Values estimated by a neural network for materials that may not exist:

| compound | symmetry | theory | result |
|---|---|---|---|
| MgAl4P4Te | R3m | ML-DFT-r2SCAN | ε_elec from r2SCAN 7.2 |
| Ba(BeO)2(SiO4)2 | P21/c | ML-r2SCAN+U and HSE06 | high-frequency dielectric constant 2.5 |